Crystal	Space group	Theory	Remark	Estimated band gap [eV]
MgB2HfN4	Pc	ML-HSEsol	-	3.7
BaBe2As2	I4/mcm	ML-HSE06 hybrid DFT	-	0.9
RbDyZnSe₃	Cmcm, #63	ML-GW (G0W0 from r2SCAN)	4f levels left out	3.8
SrCaMnS₃	Cmcm, #63	ML-HSE06 hybrid DFT	-	3.0
Rb₃Sb₂Br₉	P-3c1, #165	ML-HSE06 hybrid DFT	-	2.4
Y(OH)2I	P21/m	ML-HSE06 hybrid DFT	-	3.7
LaPr3Sn3PbO14	P21/m	ML-HSE06 hybrid DFT	4f levels left out	3.1
Sc₃SiTe₂	C2/c, #15	ML-HSE06 hybrid DFT	-	0.0